Formula  Space group  System  Method  Remark  Result
amorphous Al0.9Zr0.1O1.13N0.28 on GaSb  -  -  ML-r2SCAN with hybrid band edges  a learned potential made the glass; this method failed a lab check  conduction band offset (Al0.9Zr0.1O1.13N0.28 relative to GaSb) 2.13 eV
promethium sesquisulfide  R-3c, No. 167  at 300 K  ML-DFT-r2SCAN  -  lattice thermal conductivity κ_pure of isotopically pure material 4.4 W m-1 K-1
amorphous As31S69  -  -  an ML model of a learned potential  -  volumetric mass density 2.74 g/cm³
bilayer SnSe  -  -  ML-r2SCAN+rVV10  this method failed a lab check  interlayer separation energy 0.494 J m-2